Estimated by a model fitted to DFT

At the ML-predicted r²SCAN+rVV10 level, P-3m1 Sc2C(01-11) on F-43m GaN(110) (remark: this method failed a lab check: work of separation) shows a W_sep of 2.78 J/m2.
According to ML-predicted r²SCAN+rVV10, the cubic chromium(110)/cubic gallium antimonide (111)B interface (remark: this method failed a lab check: work of separation) has a W_sep of 2.31 J/m2.